Crystal & Symmetry & Functional & Resistivity ρ at 300 K [μΩ·cm] \\
\hline
Zr6PtAl2 & P-62m & ML-PBEsol+SOC & 69 \\
Y4Pt3Ga16 & P4/mmm & ML-GGA-PBEsol & 29.8 \\